Pt3Ge2 [Cmcm] / ML-DFT (r2SCAN) / minimum plasma frequency: 4.40 eV
monoclinic Hf₂H₆NaO₃AsSb [P2₁/c] / ML-r²SCAN+rVV10 / stiffness coefficient c33: 69 GPa
monoclinic LiMgGaSe₃ [Cm] / ML-r²SCAN+rVV10 and r²SCAN / maximum thickness-mode electromechanical coupling coefficient k_t²: 0.98 %
triclinic MgAlZnAg₂AsSe₆ [P1̄] / ML-r²SCAN+rVV10 / atomic volume: 23.1 Å³ per atom
Ba2Au3InSb4 [P-4m2] / ML-r²SCAN+rVV10 / formation energy per atom including spin-orbit coupling: -0.64 eV/atom
monoclinic Li(XeF₂)₃(PF₆) [P2₁] / ML-r²SCAN+rVV10 / stiffness coefficient c11: 28 GPa
amorphous zirconium hafnium lanthanum aluminum oxynitride (Zr₀.₂₇Hf₀.₂₆La₀.₂₅Al₀.₂₂O₁.₀₅₄N₀.₄₇₄) / ML-r²SCAN with HSE06's shift (remark: a learned potential made the glass; this method failed a lab check) / refractive index n at λ = 633 nm: 2.243
orthorhombic Ba₆La₂In₄Te₉O₆ [Fmmm] / ML-r²SCAN shifted to the HSE06 gap + spin-orbit coupling / optical birefringence at 589 nm: 0.30